{"formula": "CsNaSbBrF₆", "sg": "No. 36", "xc": "ML-DFT-r2SCAN", "shear modulus [GPa]": 7.8}
{"formula": "rhombohedral NaHF₂(112̄0) with a tetragonal CuAlS₂(101) overlayer", "xc": "ML-r2SCAN+rVV10 with HSE06 band edges", "valence offset (film less substrate) [eV]": 5.44}
{"formula": "NbPdB", "sg": "No. 63", "case": "(010) surface plane", "xc": "ML-DFT-r2SCAN", "adsorption energy of H by r2SCAN [eV]": -0.50}
{"formula": "Mg₆AgGa₅", "sg": "No. 65", "xc": "ML-DFT-r2SCAN", "predicted band gap [eV]": 0.00}
{"formula": "InAs0.9375Sb0.0625/Al0.375Ga0.625Sb on GaSb(001)", "xc": "ML-HSE06 + spin-orbit coupling", "remark": "this method failed a lab check", "hole barrier from the first layer into the second [eV]": -0.36}
{"formula": "Hf₂ZrU₃Mn₆C₈", "sg": "No. 6", "case": "(001) surface plane", "xc": "an ML model of the study of adsorption in HSE06+D4 (starting from r2SCAN's structures)", "adsorption energy of H by HSE06+D4 [eV]": -0.85}
{"formula": "Sr₂Hf₃O₈", "sg": "No. 12", "xc": "ML-r2SCANh", "remark": "without LO-TO splitting", "highest zone-center phonon frequency [cm⁻¹]": 673}
{"formula": "BaBPO5", "sg": "P3121", "xc": "ML-DFT-HSE06", "electronic permittivity": 2.68}
{"formula": "Y6InSe3S2", "sg": "C2/m", "case": "neutral In vacancy, In-rich", "xc": "ML-r2SCAN+rVV10", "formation energy [eV]": 1.90}
{"formula": "a-Ga₂O₃–SnO₂–In₂O₃–HfO₂ (21.1 mol% Ga₂O₃, 39.5 mol% SnO₂, 15 mol% In₂O₃, 24.5 mol% HfO₂)", "xc": "ML-DFT-r2SCAN", "remark": "a learned potential made the glass", "static dielectric constant": 14.9}
{"formula": "C₁₆H₁₆N₂", "sg": "No. 9", "xc": "ML-r2SCAN+rVV10", "hole mass [m_e]": 6.9}
{"formula": "YLaO2Se", "sg": "Cmc21", "case": "(130) surface, from the bulk band edges", "xc": "ML-DFT-HSE06", "ionization potential [eV]": 5.01}
{"formula": "BaAcMo₂O₈", "sg": "No. 82", "xc": "ML-r2SCAN+U", "hole mass [m_e]": 8.6}
{"formula": "AlIn₃Ga₂Sb₆", "sg": "No. 9", "xc": "ML-r2SCAN and r2SCAN+rVV10", "electronic permittivity": 14.2}
{"formula": "Ti₂PdIn", "sg": "No. 59", "xc": "ML-r2SCAN, quasi-harmonic to first order", "mean linear thermal expansion at 300 K by r2SCAN [10⁻⁶/K]": 11.2}
{"formula": "S₂O₆I₂F₂", "sg": "No. 19", "xc": "ML-r2SCAN+rVV10", "mean electron effective mass [electron masses]": 3.9}